Values estimated by a neural network for known or invented materials (not first-principles results)

Calculations on orthorhombic BaZnF₄(010) on tetragonal GeO₂(110) with ML-r2SCAN+rVV10 (remark: this method failed a lab check) yield a work of separation of 0.67 J/m².